# ML estimates for known or invented materials

Crystal & Symmetry & Method & Bulk modulus [GPa] \\
\hline
triclinic SnCr$_{2}$Te$_{4}$Se$_{4}$ & P1 & ML-r²SCAN+rVV10 & 28.9 \\
monoclinic Cd$_{2}$Pb$_{3}$Se$_{5}$ & C2/m & ML-r²SCAN+rVV10 & 57 \\